Machine-learning estimates for real and hypothetical materials (not first-principles results):

At the ML-DFT (r2SCAN) level, the (0001) surface of IrNi3 [P63/mmc] shows an electron work function of 5.10 eV.
At the ML-r2SCAN+rVV10 level, the (001) surface of CaSc2O2 [I4/mmm] shows an electron work function of 2.87 eV.